Source of all values: a machine-learned model estimating the named method's output, not calculations or measurements. Some random noise has been added.

For the E_bind (positive = bound) for neutral defects of a Pd_i-Zn_Ge pair in Ge (germanium), ML-predicted HSE06 yields 1.58 eV.
For the overall binding energy of a vacant site bordered by one Zn and one C in substitutional positions in diamond-cubic Ge (Fd-3m) (remark: all defects neutral), ML-predicted HSE06 yields 1.3 eV.
Evaluating the segregation energy for a single nickel interstitial at the interface of Ge(001) with an overlayer of YPd₃ (remark: an idealized interface) with ML-predicted r2SCAN gives -0.8 eV.
For a F-for-O substitution paired with a Nb-for-Ge substitution (F_O–Nb_Ge) in rutile GeO2 (P42/mnm), ML-predicted HSE06 gives the pair binding energy (neutral pair from neutral constituents, energy cost of separating the pair) as 0.4 eV.
